Estimates for ideal, clean interfaces

Task: estimate the ML-predicted r2SCAN+rVV10 result for Fm-3m Ir(110) on P63/mmc PdTe(10-10).
Answer: interface separation energy 2.82 J m-2

Q: What does ML-predicted r2SCAN+rVV10 give for Mo2N(001) deposited on InTe(100)?
A: The interface separation energy is 1.99 J m-2.

Task: estimate the ML-predicted r2SCAN+rVV10 result for the Al3Sc(111)–NbC(001) interface (remark: this method has passed no lab check, and failed one on pairs that react).
Answer: work of interfacial separation per unit area 2.13 J m-2

Task: estimate the ML-predicted r2SCAN+rVV10 result for YB12(111) deposited on BaTe3(100) (remark: this method failed a lab check: work of separation).
Answer: interface separation energy 1.32 J m-2

Task: estimate the ML-predicted r2SCAN+rVV10 result for KNdS2(10-14) deposited on NaBr(100).
Answer: interface separation energy 0.57 J m-2

Q: What does ML-predicted r2SCAN+rVV10 give for CaHBr(001) deposited on TaBO4(110)?
A: The interface separation energy is 0.25 J m-2.

Task: estimate the ML-predicted r2SCAN+rVV10 result for I4/mcm CuAl2(211) on Pnma BaCu2S2(001) (remark: this method failed a lab check: work of separation).
Answer: interface separation energy 2.15 J m-2

Q: What does ML-predicted r2SCAN+rVV10 give for NbAu2(10-11) deposited on ScAlN2(110) [wurtzite (10-10)] (remark: this method failed a lab check: work of separation)?
A: The interface separation energy is 2.66 J m-2.

Q: What does ML-predicted r2SCAN+rVV10 give for I41md NbAs(001) on Fd-3m PrPt2(100)?
A: The interface separation energy is 3.56 J m-2.

Task: estimate the ML-predicted r2SCAN+rVV10 result for Pm-3m PrHg(110) on C2/m Lu2Si2O7(110) (remark: this method failed a lab check: work of separation).
Answer: interface separation energy 1.02 J m-2

Q: What does ML-predicted r2SCAN+rVV10 give for Zr5Al3C(10-10) deposited on MgS(100) (remark: this method failed a lab check: work of separation)?
A: The interface separation energy is 0.89 J m-2.

Task: estimate the ML-predicted r2SCAN+rVV10 result for Ti(10-10) deposited on NbTe2(10-1).
Answer: interface separation energy 2.2 J m-2